Ge2 O5 Si1 (Fddd, #70), 300 K by ML-r2SCAN+U -> phonon thermal conductivity 5.1 W/(m K)